Values estimated by a neural network for known or invented materials (not first-principles results).

According to ML-r2SCAN+rVV10, the CoAl (110)/BN (110) (zinc blende structure) interface (remark: this method failed a lab check) has a work of separation of 1.91 J/m².